Surrogate-model predictions

At the ML-r2SCAN+rVV10 level, Mo3B2 (100) on Y2BiO2 (001) shows a work of separation of 2.91 J/m².

At the ML-r2SCAN+rVV10 level, Zr (0001) on TaTe4 (110) shows a work of separation of 2.4 J/m².

At the ML-r2SCAN+rVV10 level, NbGa3 (001) on ScSi (010) shows a work of separation of 2.31 J/m².

At the ML-r2SCAN+rVV10 level, In (101) bonded to NiSi2 (111) (remark: this method has passed no lab check, and failed one on pairs that react) shows a work of separation of 1.39 J/m².

At the ML-r2SCAN+rVV10 level, V6Si5 (110) on TaGe2 (0001) shows a work of separation of 3.49 J/m².

According to ML-r2SCAN+rVV10, P-3m1 PdTe2(0001) on P6422 TaSi2(10-11) has a work of separation of 1.6 J/m².

At the ML-r2SCAN+rVV10 level, YAg (111) on FeAl3Si2 (001) shows a work of separation of 2.96 J/m².

At the ML-r2SCAN+rVV10 level, Rh (111) bonded to CaWO4 (001) (remark: this method failed a lab check: a work of adhesion's change between two substrates) shows a work of separation of 0.81 J/m².

According to ML-r2SCAN+rVV10, R-3m KLaO2(10-14) on Fddd Sc2S3(001) has a work of separation of 0.95 J/m².

According to ML-r2SCAN+rVV10, Ca4As2O (001) on KCl (100) has a work of separation of 0.73 J/m².

According to ML-r2SCAN+rVV10, RbI (100) on KBrO3 (11-20) has a work of separation of 0.23 J/m².

At the ML-r2SCAN+rVV10 level, Pm-3m ScRh3(111) on Fd-3m LaRh2(111) shows a work of separation of 3.56 J/m².